Within ML-r2SCAN with HSE06 band edges, F at the O position (F_{O}) in trigonal InGeO3 (P-31m, no. 162) (remark: further charges may be stable) is found to have a transition level above valence band (0/-1) of 2.74 eV.
C at the O position (C_{O}) in rhombohedral Sc2O3 (R-3m, no. 166) was studied in ML-r2SCAN with HSE06 band edges (remark: further charges may be stable), where its transition level above valence band (0/-1) equals 2.81 eV.
Within ML-DFT-HSE06, the Ga self-interstitial (Ga_{i}) in rhombohedral AgGa2Y2N3O10 (R-3c, no. 167) (remark: further charges may be stable) is found to have a transition level above valence band (0/-1) of 3.15 eV.
Within ML-DFT-HSE06, C on P's site in BeSiAsP (Cc) (remark: further charges may be stable) is found to have a transition level above valence band (0/-1) of 0.05 eV.
Within ML-r2SCAN with HSE06 band edges, a W-site vacancy (V_{W}) in triclinic WNa4O5 (P-1, no. 2) (remark: further charges may be stable) is found to have a transition level above valence band (0/-1) of 2.32 eV.
Within ML-r2SCAN with HSE06 band edges, the Sb self-interstitial (Sb_{i}) in tetragonal MgSb2O4 (P42/mbc, no. 135) (remark: further charges may be stable) is found to have a transition level above valence band (0/-1) of 2.61 eV.
Si at the B position (Si_{B}) in orthorhombic TaCsB2O6 (Pmn21, no. 31) was studied in ML-DD-RSH-CAM (remark: further charges may be stable), where its transition level above valence band (0/-1) equals 4.92 eV.
Within ML-r2SCAN with HSE06 band edges, a Sr-site vacancy (V_{Sr}) in orthorhombic GaSr2SbS5 (Cmc21, no. 36) (remark: further charges may be stable) is found to have a transition level above valence band (0/-1) of 0.17 eV.
Within ML-DD-RSH-CAM, a Si-site vacancy (V_{Si}) in triclinic TcY6SrSi8O28 (P1, no. 1) (remark: further charges may be stable) is found to have a transition level above valence band (0/-1) of 2.96 eV.
Li at the Be position (Li_{Be}) in antifluorite Be2C was studied in ML-DFT-HSE06 (remark: further charges may be stable), where its transition level above valence band (0/-1) equals 0.00 eV.
Within ML-DFT-HSE06, W on Ta's site in TaON (P21/c) (remark: further charges may be stable) is found to have a transition level above valence band (0/-1) of 2.81 eV.
A Nb antisite on the Lu site (Nb_{Lu}) in monoclinic NbLuO4 (C2/c, no. 15) was studied in ML-DD-RSH-CAM (remark: further charges may be stable), where its transition level above valence band (0/-1) equals 5.43 eV.
A Ge antisite on the Na site (Ge_{Na}) in tetragonal CaNa2GeO4 (I-42m, no. 121) was studied in ML-r2SCAN with HSE06 band edges (remark: further charges may be stable), where its transition level above valence band (0/-1) equals 4.50 eV.
The O self-interstitial (O_{i}) in hexagonal Ag2LaAcO4 (P-62m, no. 189) was studied in ML-DFT-HSE06 (remark: further charges may be stable), where its transition level above valence band (0/-1) equals 1.45 eV.
Within ML-DD-RSH-CAM, Li at the Sr position (Li_{Sr}) in monoclinic Hf9CaSr2P12O51 (P21, no. 4) (remark: further charges may be stable) is found to have a transition level above valence band (0/-1) of 2.70 eV.
C at the Te position (C_{Te}) in monoclinic La4N2Te3 (C2/c, no. 15) was studied in ML-r2SCAN+rVV10 with HSE06 band edges (remark: further charges may be stable), where its transition level above valence band (0/-1) equals 1.05 eV.
Within ML-r2SCAN with HSE06 band edges, C at the O position (C_{O}) in orthorhombic MgBaO2 (Cmcm, no. 63) (remark: further charges may be stable) is found to have a transition level above valence band (0/-1) of 3.23 eV.
Nb on Cr's site in Al4CrSeO12 (Cc) was studied in ML-DD-RSH-CAM (remark: further charges may be stable), where its transition level above valence band (0/-1) equals 3.36 eV.
N at the O position (N_{O}) in monoclinic Y2OCl3 (C2/m, no. 12) was studied in ML-DFT-HSE06 (remark: further charges may be stable), where its transition level above valence band (0/-1) equals 0.69 eV.
Within ML-DD-RSH-CAM, K at the Ba position (K_{Ba}) in tetragonal WCaBa2O6 (I4/m, no. 87) (remark: further charges may be stable) is found to have a transition level above valence band (0/-1) of 1.84 eV.
Ge at the Se position (Ge_{Se}) in triclinic InSe3 (P-1, no. 2) was studied in ML-DFT-HSE06 (remark: further charges may be stable), where its transition level above valence band (0/-1) equals 0.99 eV.
An Al-site vacancy (V_{Al}) in tetragonal Al2CaTe4 (I-4, no. 82) was studied in ML-r2SCAN+rVV10 with HSE06 band edges (remark: further charges may be stable), where its transition level above valence band (0/-1) equals 0.97 eV.
O at the As position (O_{As}) in tetragonal Mg4K2SiAs2 (I4/mmm, no. 139) was studied in ML-DFT-HSE06 (remark: further charges may be stable), where its transition level above valence band (0/-1) equals 1.37 eV.
Within ML-r2SCAN with HSE06 band edges, Ge at the B position (Ge_{B}) in orthorhombic Ca3B2N4 (Pnnm, no. 58) (remark: further charges may be stable) is found to have a transition level above valence band (0/-1) of 1.92 eV.
Interstitial H (H_{i}) in monoclinic MoMgO4 (C2/m, no. 12) was studied in ML-r2SCAN with HSE06 band edges (remark: further charges may be stable), where its transition level above valence band (0/-1) equals 4.84 eV.
The H self-interstitial (H_{i}) in monoclinic KN2H6I (C2/c, no. 15) was studied in ML-DFT-HSE06 (remark: further charges may be stable), where its transition level above valence band (0/-1) equals 3.59 eV.
A Si-site vacancy (V_{Si}) in triclinic Cs10Si4Te3 (P1, no. 1) was studied in ML-r2SCAN+rVV10 with HSE06 band edges (remark: further charges may be stable), where its transition level above valence band (0/-1) equals 1.62 eV.
Within ML-DFT-HSE06, Ag vacancy in In2Ga5Ag7Te4Se10 (P21/c) (remark: further charges may be stable) is found to have a transition level above valence band (0/-1) of 0.07 eV.
A Mn antisite on the S site (Mn_{S}) in orthorhombic PtMnS4 (Imma, no. 74) was studied in ML-r2SCAN+rVV10 with HSE06 band edges (remark: further charges may be stable), where its transition level above valence band (0/-1) equals 0.81 eV.
Fe at the Ga position (Fe_{Ga}) in monoclinic Al2GaAs3 (Cc, no. 9) was studied in ML-r2SCAN with HSE06 band edges (remark: further charges may be stable), where its transition level above valence band (0/-1) equals 0.95 eV.
Within ML-r2SCAN+rVV10 with HSE06 band edges, Te on Cl's site in CsCl (I41/amd) (remark: further charges may be stable) is found to have a transition level above valence band (0/-1) of 3.17 eV.
P on Se's site in LaSe2 (P21/c) was studied in ML-DD-RSH-CAM (remark: further charges may be stable), where its transition level above valence band (0/-1) equals 0.00 eV.